Estimates, from a fitted model

compound | ML-estimated direct gap [eV]
Tm₂Zn₂O₅ = 4.36
Cd₀.₀₉Zn₀.₉₁O = 2.77
Li8N2O = 3.20
Cd₂Os₂S₇ = 0.67
GeS₀.₃Se₀.₇ = 1.31